crystal & symmetry & system & theory & result \\
\hline
TiCrCoGa & Pmmm & - & ML-DFT-r2SCAN & predicted VBM–CBM gap 0.0 eV \\
NaSrHfPO6 & F-43m & (311) slab & ML-DFT-r2SCAN & surface energy σ 1.3 J m⁻² \\